Calculated results with some random noise added

At the approximate HSE06 level, C on O's site next to Ca on Hf's site in monoclinic HfO2 in P21/c shows a pairing energy (energy cost of separating the pair) for C_O²⁺ + Ca_Hf²⁻ → (C_O-Ca_Hf)⁰ of 1.67 eV.